orthorhombic Co2CuSnGe in Pmma | ML-r2SCAN meta-GGA | calculated density: 8.80 g/cm^3
In2WN2 in P63/mmc | ML-r²SCAN+rVV10 | calculated density: 9.7 g/cm^3
trigonal Ga16MoSi15O48 in P312 | ML-r2SCAN meta-GGA | calculated density: 4.46 g/cm^3
orthorhombic ScGa3O6 in Cmme | ML-r²SCAN+rVV10 | calculated density: 5.38 g/cm^3
monoclinic Ba2CBi in C2 | ML-r²SCAN+rVV10 | calculated density: 5.92 g/cm^3
tetragonal CaLa3Si8 in P-4m2 | ML-r2SCAN meta-GGA | calculated density: 4.35 g/cm^3
trigonal Ca4Bi3Ag2Cd3As8 in P3m1 | ML-r2SCAN meta-GGA | calculated density: 6.31 g/cm^3
cubic Y6ReCu in Pm-3 | ML-r2SCAN meta-GGA | calculated density: 5.96 g/cm^3
monoclinic TlCu3S2 in C2/m | ML-r2SCAN meta-GGA | calculated density: 7.04 g/cm^3
monoclinic Sr15Pd(O2)16 in Pc | ML-r2SCAN meta-GGA | calculated density: 4.57 g/cm^3
rhombohedral Mg7Cd8SbSe8O8 in R3m | ML-r²SCAN+rVV10 | calculated density: 5.27 g/cm^3
orthorhombic Sc12Tl3Sb in Pmmm | ML-r2SCAN meta-GGA | calculated density: 5.69 g/cm^3
Y3SbP2 in P-3m1 | ML-r2SCAN meta-GGA | calculated density: 4.99 g/cm^3
Sr2BeP2 in Cmc21 | ML-r²SCAN+rVV10 | calculated density: 3.42 g/cm^3
monoclinic CsN3S2O4 in P21/c | ML-r2SCAN meta-GGA | calculated density: 2.84 g/cm^3
orthorhombic KWC2 in Cmce | ML-r²SCAN+rVV10 | calculated density: 5.54 g/cm^3
Mg6PtCu5 in Cmmm | ML-r2SCAN meta-GGA | calculated density: 6.02 g/cm^3
trigonal Ca2PdIn6 in P-3m1 | ML-r2SCAN meta-GGA | calculated density: 6.57 g/cm^3
Mg4TcIn8Sn3P16 in I-4m2 | ML-r²SCAN+rVV10 | calculated density: 4.08 g/cm^3
orthorhombic Mg4CoIn in Immm | ML-r2SCAN meta-GGA | calculated density: 3.72 g/cm^3
Ag2Zn2O3 in R-3m | ML-r2SCAN meta-GGA | calculated density: 7.53 g/cm^3
YScTe2H18N18 in Pmm2 | ML-r²SCAN+rVV10 | calculated density: 2.71 g/cm^3
tetragonal Lu2Hf2ZrC2N3 in I4/mmm | ML-r2SCAN meta-GGA | calculated density: 11.2 g/cm^3
Li3ScF6 in R3 | ML-r²SCAN+rVV10 | calculated density: 2.96 g/cm^3